Task: estimate the ML-r2SCAN with HSE06 band edges result for the O$_\text{i}$ defect in Mg$_{4}$As$_{6}$N$_{12}$O (I$\bar{4}$3m) (in the growth limit that most favours this defect) (remark: further charges may be stable).
Answer: formation energy (E$_{F}$ = E$_{g}$/2) 2.99 eV

Task: estimate the ML-r2SCAN+rVV10 with HSE06 band edges result for the Ta$_\text{Si}$ defect in SiSeS (C2/m) (in the growth limit that most favours this defect) (remark: further charges may be stable).
Answer: formation energy (E$_{F}$ = E$_{g}$/2) 1.85 eV

Q: What does ML-r2SCAN with HSE06 band edges give for the Pb$_\text{Sn}$ defect in CdSnAsP (I2$_{1}$2$_{1}$2$_{1}$) (in the growth limit that most favours this defect) (remark: further charges may be stable)?
A: The formation energy (E$_{F}$ = E$_{g}$/2) is 0.83 eV.

Q: What does ML-r2SCAN+rVV10 with HSE06 band edges give for the Ca$_\text{Sc}$ defect in calcium scandium telluride CaSc$_{2}$Te$_{4}$ (Pnma) (in the growth limit that most favours this defect) (remark: further charges may be stable)?
A: The formation energy (E$_{F}$ = E$_{g}$/2) is 0.11 eV.

Q: What does ML-r2SCAN+rVV10 with HSE06 band edges give for interstitial Ga in Li6Tl3Ga3As6P2 (Pnn2) (in the growth that favours it most) (remark: further charges may be stable)?
A: The formation energy (E$_{F}$ = E$_{g}$/2) is 2.33 eV.

Task: estimate the ML-r2SCAN+rVV10 with HSE06 band edges result for Gd on Ba's site in BaCa2Sb2 (P-3m1) (in the growth that favours it most) (remark: further charges may be stable).
Answer: formation energy (E$_{F}$ = E$_{g}$/2) 0.29 eV

Task: estimate the ML-r2SCAN+rVV10 with HSE06 band edges result for interstitial Cd in MgCd4Se5 (I-4m2) (in the growth that favours it most) (remark: further charges may be stable).
Answer: formation energy (E$_{F}$ = E$_{g}$/2) 0.76 eV

Task: estimate the ML-r2SCAN+rVV10 with HSE06 band edges result for the H$_\text{i}$ defect in tungsten molybdenum selenide W$_{7}$MoSe$_{16}$ (P$\bar{6}$m2) (in the growth limit that most favours this defect) (remark: further charges may be stable).
Answer: formation energy (E$_{F}$ = E$_{g}$/2) 1.67 eV

Q: What does ML-r2SCAN with HSE06 band edges give for Sr on Y's site in KBaYSi2O7 (P21/c) (in the growth that favours it most) (remark: further charges may be stable)?
A: The formation energy (E$_{F}$ = E$_{g}$/2) is -0.21 eV.

Task: estimate the ML-r2SCAN+rVV10 with HSE06 band edges result for interstitial Sb in Ba3InSb3 (Pnma) (in the growth that favours it most) (remark: further charges may be stable).
Answer: formation energy (E$_{F}$ = E$_{g}$/2) 1.60 eV

Q: What does ML-r2SCAN+rVV10 with HSE06 band edges give for the Vac$_\text{Ba}$ defect in barium zinc tin sulfide BaZnSnS$_{4}$ (Fdd2) (in the growth limit that most favours this defect) (remark: further charges may be stable)?
A: The formation energy (E$_{F}$ = E$_{g}$/2) is 1.59 eV.

Task: estimate the ML-r2SCAN with HSE06 band edges result for the Vac$_\text{N}$ defect in SrZnC$_{2}$N$_{4}$ (P2$_{1}$/c) (in the growth limit that most favours this defect) (remark: further charges may be stable).
Answer: formation energy (E$_{F}$ = E$_{g}$/2) 1.70 eV

Q: What does ML-r2SCAN with HSE06 band edges give for the Br$_\text{Te}$ defect in BaWTeO$_{5}$F$_{2}$ (P2$_{1}$/c) (in the growth limit that most favours this defect) (remark: further charges may be stable)?
A: The formation energy (E$_{F}$ = E$_{g}$/2) is 2.25 eV.

Q: What does ML-r2SCAN with HSE06 band edges give for Si on P's site in BP (F-43m) (in the growth that favours it most) (remark: further charges may be stable)?
A: The formation energy (E$_{F}$ = E$_{g}$/2) is 0.80 eV.

Q: What does an ML model of the study of a defect (r2SCAN, against HSE06's band edges, with one trapped carrier's self-interaction removed) give for the Cr$_\text{Sn}$ defect in Mg$_{2}$SnGeP$_{4}$ (I$\bar{4}$) (remark: further charges may be stable)?
A: The ΔH$_{f}$ of the defect at E$_{F}$ = E$_{VBM}$ + E$_{g}$/2 in its most favorable growth limit is 1.70 eV.

Q: What does ML-r2SCAN with HSE06 band edges give for Si vacancy in MgSiP2 (I-42d) (in the growth that favours it most) (remark: further charges may be stable)?
A: The formation energy (E$_{F}$ = E$_{g}$/2) is 2.54 eV.